Estimates for ideal, clean interfaces

body-centered cubic molybdenum (100)/hexagonal cobalt (10-11) junction / ML-estimated r2SCAN+rVV10 / work of separation: 4.55 J/m²